Surrogate-model predictions

tetragonal BaNb4O6(001) on L12 CuAu3(111) was studied in estimated r²SCAN+rVV10, where its work of separation equals 1.37 J/m². Within estimated r²SCAN+rVV10, P4/mbm Mo3B2(110) on P4/nmm ThOTe(001) (remark: this method failed a lab check: work of separation) is found to have a work of separation of 1.43 J/m². Within estimated r²SCAN+rVV10, hexagonal AuSn(10-11) on tetragonal Nb4N5(001) is found to have a work of separation of 1.26 J/m². Pnma Cr3C(010) on P312 SrGeTeO6(11-20) was studied in estimated r²SCAN+rVV10 (remark: this method failed a lab check: work of separation), where its work of separation equals 3.98 J/m².